Surrogate-model predictions

One K atom in an interstitial position immediately neighbouring a single Al atom replacing B in BN [F-43m] was studied in ML-predicted HSE06, where its pair binding energy at total charge +1 equals 0.1 eV. Within ML-predicted r2SCAN, the interstitial Re atom in the +1 charge state in GaP (zinc-blende) is found to have an energy barrier for diffusion (excluding formation) of 1.22 eV. The In_C-In_Si complex in 4H-SiC [P63mc] was studied in ML-HSE06 (remark: shallow levels aren't counted), where its ε(0/-1) measured down from the conduction band edge equals 1.45 eV. Within ML-estimated HSE06, the Y_Ga-K_i pair in wurtzite GaN is found to have a charge-conserving binding energy for Y_Ga(0) + K_i(+1) → Y_Ga–K_i(+1) of 0.11 eV. A N_O substitution next to Se at an O site in rutile GeO2 was studied in ML-HSE06, where its E_B (neutral) equals 0.19 eV. Within ML-estimated HSE06 hybrid DFT, a lanthanum dopant on a zirconium site paired with interstitial vanadium in zirconium(IV) silicate [I4₁/amd, no. 141] (remark: shallow levels aren't counted) is found to have a (+1/0) donor level above the valence band of 4.01 eV. Within ML-HSE06, the first-neighbour pair formed by the Ti-on-Hf substitution and Be on the Hf sublattice in HfZrO4 [Pc] (an ordered alloy) is found to have a binding energy with pair and constituents neutral of 0.47 eV. Sn on Zr's site next to interstitial Be in monoclinic ZrO2 was studied in ML-HSE06, where its binding energy with pair and constituents neutral equals 1.72 eV. Within ML-estimated r2SCAN, interstitial Cr atoms carrying total charge +3 in SnO (tetragonal) is found to have a hopping barrier for long-range diffusion of 1.06 eV. Within estimated HSE06, the nearest-neighbour pair of Be occupying one Zn site and an interstitial Mn atom in wurtzite ZnO is found to have a charge-conserving binding energy for Be_Zn(0) + Mn_i(+3) → Be_Zn–Mn_i(+3) of 0.97 eV. An empty O lattice site directly beside Mn on the Hf sublattice in ferroelectric orthorhombic HfO2 was studied in ML-predicted HSE06 (remark: shallow levels aren't counted), where its energy of the 0/-1 transition above the valence band top equals 4.16 eV. Within estimated r2SCAN, Li_Al with a neighbouring V_Al in the -5 charge state in wurtzite AlN is found to have an energy barrier for diffusion (excluding formation) of 2.17 eV. Within ML-predicted HSE06, the H_i-Li_i complex in low quartz (SiO2) is found to have a binding energy (positive if they attract) (between neutral defects) of 4.66 eV. Ti on Si's site next to interstitial Si in c-Si was studied in surrogate HSE06, where its pair binding energy (Ti_Si(0) + Si_i(0) → Ti_Si–Si_i(0)) equals 0.81 eV. Mobile interstitial Ta with charge +2 in zinc-blende GaAs was studied in ML-estimated r2SCAN, where its migration barrier equals 1.9 eV. Within surrogate HSE06, F occupying one N site with one Fe atom in an interstitial position as its nearest neighbour in Si2N2O [Cmc21] (remark: shallow levels aren't counted) is found to have a depth of the +3/+2 level below the CBM of 5.3 eV. As in place of one C atom next to Pd on the C site in diamond (C) was studied in ML-estimated HSE06, where its charge-conserving binding energy for As_C(+1) + Pd_C(+1) → As_C–Pd_C(+2) equals -1.07 eV. Within estimated r2SCAN, migration of interstitial bromine in CdTe [F-43m] (zinc-blende, charge +1) is found to have a migration barrier of 0.62 eV. Within surrogate HSE06, substitutional Si on the Ce sublattice paired with a C atom at an interstitial site in cubic CeO2 is found to have a defect-pair binding energy for Si_Ce(0) + C_i(0) → Si_Ce–C_i(0) of 1.81 eV. Within estimated HSE06, W at a site normally held by Ga and the Al-on-Ga substitution on neighbouring sites in zinc-blende GaSb [F-43m] (remark: shallow levels aren't counted) is found to have a ε(+1/0) − E_V of 0.5 eV. An extra, interstitial hafnium atom beside iron on the hafnium site in HfSiO4 [I41/amd] was studied in ML-estimated HSE06, where its binding energy (attraction positive) for Fe_Hf(-2) + Hf_i(0) → Fe_Hf–Hf_i(-2) equals 2.2 eV. Within surrogate r2SCAN, Ta-site Be with an adjacent Ta vacancy in TaN (WC-type) is found to have a diffusion barrier of 3.05 eV. N substituting for Si and the Au-on-Ge substitution on neighbouring sites in SiGe, ordered as zinc blende (the real alloy is random) was studied in ML-estimated HSE06 (remark: shallow levels aren't counted), where its -1/-2 thermodynamic level (from VBM) equals 0.96 eV. Ga at a site normally held by O directly beside interstitial Be in β-Ga2O3 was studied in estimated HSE06, where its fixed-charge binding energy for Ga_O(-1) + Be_i(0) → Ga_O–Be_i(-1) equals 1.44 eV.